Estimated by a model fitted to DFT

formula  functional  remark  result
Ta4N5(001) grown on cubic NbN(100)  ML-r²SCAN+rVV10  -  separation work 2.83 J/m2
BiGaO3(100) grown on tetragonal HfO2(001)  ML-r²SCAN+rVV10  -  separation work 1.97 J/m2
BiO2(111) grown on Th3N4(0001)  ML-r²SCAN+rVV10  -  separation work 3.37 J/m2
InBi(001) grown on NiSb(10-10)  ML-r²SCAN+rVV10  -  separation work 0.95 J/m2
MnPt(110) grown on CoSn2(110)  ML-r²SCAN+rVV10  -  separation work 2.59 J/m2
I4/mmm Pt2Si(100) on Pm-3m BaMoO3(110)  ML-r²SCAN+rVV10  -  separation work 1.45 J/m2
Fm-3m Ag(111) on P63/mcm Y5Ge3(0001)  ML-r²SCAN+rVV10  -  separation work 1.93 J/m2
Fe3Al2Si4(010) grown on BaZnF4(010)  ML-r²SCAN+rVV10  this method failed a lab check: work of separation  separation work 0.82 J/m2
Sn(100) grown on Cd(0001)  ML-r²SCAN+rVV10  -  separation work 0.91 J/m2
YB2(10-11) grown on NiAl(110)  ML-r²SCAN+rVV10  -  separation work 2.55 J/m2
Nb3Si2(100) grown on PtSn(10-10)  ML-r²SCAN+rVV10  -  separation work 2.67 J/m2
Sb(0001)/LiYF4(112) interface  ML-r²SCAN+rVV10  this method failed a lab check: a work of adhesion's change between two substrates  ideal work of separation (W_sep) 0.23 J/m2